A fitted model's guesses for known or invented materials

Compound, Theory, Remark, Electron barrier height [eV]
1L bismuth oxybromide on a copper(110) electrode, ML-r2SCAN+rVV10 with HSE06 band edges, this method failed a lab check, -0.58
monolayer h-BN on Ru(0001), ML-r2SCAN+rVV10 with HSE06 band edges, this method failed a lab check, 2.88
1L h-BN on a cadmium(0001) electrode, ML-r2SCAN+rVV10 with HSE06 band edges, this method failed a lab check, 2.42
1L hafnium diselenide on a zirconium nitride (100) electrode, ML-r2SCAN+rVV10 with HSE06 band edges, this method failed a lab check, 0.13